Estimates for ideal, clean interfaces

| Formula | Method | Remark | Interface separation energy [J/m^2] |
|---|---|---|---|
| film of cubic Cs₂PbCl₆(100) on tetragonal Cu₂ZnGeS₄(001) | ML-predicted r2SCAN+rVV10 | - | 0.28 |
| film of rhombohedral MoB₂(10-14) on hexagonal Ta₂AlC(0001) | ML-predicted r2SCAN+rVV10 | - | 5.17 |
| film of marcasite-type NiSb₂(010) on rhombohedral CaCO₃(10-14) | ML-predicted r2SCAN+rVV10 | this method failed a lab check: work of separation | 0.32 |
| film of TaN(10-11) [P-62m] on cubic LaRu₂(100) | ML-predicted r2SCAN+rVV10 | - | 3.4 |